Formula & Functional & Remark & CBM of Sr0.5Pb0.5Zr0.75Sn0.25O3 relative to KTaO3 [eV] \\
\hline
KTaO3/Sr0.5Pb0.5Zr0.75Sn0.25O3 heterostructure, strained to SrTiO3 (001) & an ML model of a dielectric-dependent hybrid + spin-orbit coupling & this method failed a lab check & 1.44 \\